A fitted model's guesses for materials that may not exist (not first-principles results)

Within ML-r2SCAN+rVV10 with HSE06 band edges, the osmium (0001)/tantalum pentoxide (111) interface is found to have an electron barrier of 1.37 eV.